Estimates from a network trained on simulations for materials that may not exist.

Compound; Space group; Case; Functional; Surface energy [J m⁻²]
ordered Mg0.75Zn0.25O(100) surface; P-43m, No. 215; -; ML-r²SCAN; 1.7
ordered K0.5Na0.5LaSeS(101) surface; I41/amd, No. 141; -; ML-r²SCAN; 0.5
La4Ta3Se(121) surface; P2/c, No. 13; -; ML-r2SCAN+rVV10; 1.0
C8H13NO3(010) surface; P-1, No. 2; -; ML-r2SCAN+rVV10; 0.1
YBa3Sb3(11-23) surface; R-3, No. 148; -; ML-r²SCAN; 0.5
TaRu2Zn(102) surface; P4/mmm, No. 123; -; ML-r²SCAN; 2.6
LaGd7O12(11-1) surface; C2/c, No. 15; -; ML-r²SCAN; 1.0
Cu2CdP8(01-1) surface; P-1, No. 2; -; ML-r²SCAN; 0.6
ONb8N4; I4/m; (001) surface; ML-r²SCAN; 2.1
Nb2In5(110) surface; P4/mbm, No. 127; -; ML-r²SCAN; 1.1
ordered Sr0.5Ca1.5ZnO3(10-1) surface; C2/m, No. 12; -; ML-r²SCAN; 0.6
Mg2Si (magnesium silicide); P-62m, No. 189; (10-12) face; ML-r²SCAN; 0.9